Formula & Symmetry & Functional & Interband ε2 (0.75 eV) \\
\hline
Pt$_{3}$Ir & P4/mmm & ML-r2SCAN & 112 \\
ZrNb2Ir & P42/mmc & ML-r2SCAN & 70 \\
V$_{3}$C$_{4}$ & Immm & ML-r2SCAN & 33.6 \\
NaBaCd2GeBi & P21/m & ML-r²SCAN+rVV10 & 5.6 \\